{"formula": "NaTaxNb1−xO3 (x = 0.25)/SrZrO3 heterojunction on Sr0.5Pb0.5TiO3(001)", "xc": "an ML model of a dielectric-dependent hybrid with spin–orbit coupling", "remark": "this method failed a lab check", "CBM of SrZrO3 relative to NaTa0.25Nb0.75O3 [eV]": 2.07}
{"formula": "Ru21W2B6", "sg": "Fm-3m, no. 225", "xc": "ML-r2SCAN", "unscreened plasma frequency [eV]": 3.26}
{"formula": "IrSnNiO6", "sg": "P-31c, no. 163", "xc": "ML-r2SCAN", "remark": "without LO-TO splitting", "top zone-centre optical mode [cm⁻¹]": 699}
{"formula": "Hf0.67Ta0.23Ge0.1Ox glass", "xc": "ML-r²SCAN with HSE06's shift", "remark": "a learned potential made the glass; this method failed a lab check", "predicted optical band gap (Tauc) [eV]": 5.01}